Surrogate-model predictions

baddeleyite-type HfO2, complex formed by interstitial Na and F at the O position by ML-HSE06 → complex binding energy for neutral pair from neutral constituents (> 0 is attractive) 0.7 eV
alpha-Al2O3 (R-3c), complex formed by interstitial vanadium and interstitial Co by surrogate HSE06 → complex binding energy for Co(i)⁺ + vanadium(i)⁺ ⇌ (Co(i)–vanadium(i))²⁺ (> 0 is attractive) 0.35 eV
wurtzite AlN (P63mc), complex formed by Sc at the Al position and Ni at the Al position by ML-predicted HSE06 → complex binding energy for Ni(Al)⁻ + Sc(Al)⁰ ⇌ (Ni(Al)–Sc(Al))⁻ (> 0 is attractive) 0.03 eV
4H-CSi, complex formed by interstitial Cu and S at the C position by estimated HSE06 → complex binding energy for neutral pair from neutral constituents (> 0 is attractive) 1.31 eV